Surrogate-model predictions

| formula | method | remark | interfacial work of separation [J/m^2] |
|---|---|---|---|
| nickel subsulfide (10-11) on top of Co2MnAl(111) | ML-predicted r²SCAN+rVV10 | - | 3.07 |
| Sr3SnO(110) on top of cesium sulfide (100) | ML-predicted r²SCAN+rVV10 | this method failed a lab check: work of separation | 0.53 |
| molybdenum(100) on top of Zr2Se(100) | ML-predicted r²SCAN+rVV10 | - | 3.03 |
| titanium disilicide (010) [Cmcm] on top of lead telluride (100) | ML-predicted r²SCAN+rVV10 | this method failed a lab check: work of separation | 1.31 |
| Ti3B4(001) on top of Rb2PtS2(001) | ML-predicted r²SCAN+rVV10 | this method failed a lab check: work of separation | 0.28 |
| cobalt disilicide (110) on top of tellurium trioxide (01-12) | ML-predicted r²SCAN+rVV10 | this method failed a lab check: work of separation | 4.36 |
| beryllium(10-11) on top of Pt5Se4(001) | ML-predicted r²SCAN+rVV10 | - | 1.83 |
| diplatinum silicide (101) on top of potassium tetrachloropalladate(II) (001) | ML-predicted r²SCAN+rVV10 | this method failed a lab check: work of separation | 0.41 |